Estimates, from a fitted model

# ML-estimated ΔH_f [eV/atom]; ML-estimated highest phonon frequency ω_max [cm⁻¹]
WSO6 -1.7, 1300
K2SmMg2Cl9 -2.4, 340
Cu3AuSe2 -0.16, 240
NiWF6 -2.5, 640
GeO -1.4, 570
K3Sb11 -0.21, 190
K2CoBr4 -1.5, 230
La2FeN3 -1.3, 640
HfTa2 -0.05, 180
K3Cd9N7 0.15, 430
SrNaPO4 -3.0, 1100
Mo4Si7 -0.46, 440
SmFO -4.2, 470
Ge23Rb4 -0.09, 260
RbReF8 -2.3, 800
Nb0.88Zr0.12 -0.04, 220